# Machine-learning estimates for known or invented materials

InGaO3 in P63cm
functional: ML-r2SCAN+rVV10
static dielectric constant: 11.5

NaCeTiO4 in P4/nmm
functional: ML-r2SCAN+U and HSE06
static dielectric constant: 27.9

Cd2VO3(PO4) in Cm
functional: ML-r2SCAN
static dielectric constant: 11.5

Ba3Zn6Ti4TeO20 in C2/m
functional: ML-r2SCAN
static dielectric constant: 19.4

ZnGa2Se2S2 in C2
functional: ML-r2SCAN
static dielectric constant: 9.2

PaOCl3 in C2/m
functional: ML-r2SCAN and r2SCAN+rVV10
static dielectric constant: 9.2

TiMnTl2Co2O9 in P21/c
functional: ML-r2SCAN+U
static dielectric constant: 36.5

K3RuH6 in Pnma
functional: ML-r2SCAN
static dielectric constant: 7.3

Ag2HfTeO6 in R3
functional: ML-r2SCAN
static dielectric constant: 12.9

BTe in R-3m
functional: ML-r2SCAN and r2SCAN+rVV10
static dielectric constant: 8.7

Li2ZnTiO4 in I-42m
functional: ML-r2SCAN+U and HSE06
static dielectric constant: 7.8

CsRbNaFeF6 in F-43m
functional: ML-r2SCAN+U and HSE06
static dielectric constant: 7.4

MgHgZn2Te4 in I-42m
functional: ML-r2SCAN and r2SCAN+rVV10
static dielectric constant: 11.3

Ca2Ag2SiO5 in P21/m
functional: ML-r2SCAN0
static dielectric constant: 10.3

C12H16O2 in P-1
functional: ML-r2SCAN
static dielectric constant: 3.65

apatite calcium fluoride phosphate
functional: ML-r2SCAN
static dielectric constant: 10.0

SmAgTe2 in P21/c
functional: ML-r2SCAN and r2SCAN+rVV10
static dielectric constant: 19.3

Mn4InSn10Ir6O31 in Cm
functional: ML-r2SCAN
static dielectric constant: 15.8

MgGa4P4Se in R3m
functional: ML-r2SCAN and r2SCAN+rVV10
static dielectric constant: 10.3

Cs2AgVS4 in Fddd
functional: ML-r2SCAN and r2SCAN+rVV10
static dielectric constant: 6.7

TmLuCl6 in C2/c
functional: ML-r2SCAN
static dielectric constant: 5.72

HfMgNiSnO6 in Cmc21
functional: ML-r2SCAN
static dielectric constant: 14.4

BaLaInTiO6 in R3
functional: ML-r2SCAN
static dielectric constant: 35.8

MnSiO3 (manganese metasilicate) in R-3
functional: ML-r2SCAN+U, with HSE06's ε∞
static dielectric constant: 11.7